Formula, Space group, Case, Method, Remark, (−/0) level's depth below the conduction band minimum [eV]
hexagonal BeBCN3, No. 176, carbon-on-boron antisite defect, ML-HSE06, further charges may be stable, 1.2
monoclinic Rh2Te2O9, No. 14, rhodium-on-tellurium antisite defect, ML-HSE06, further charges may be stable, 1.3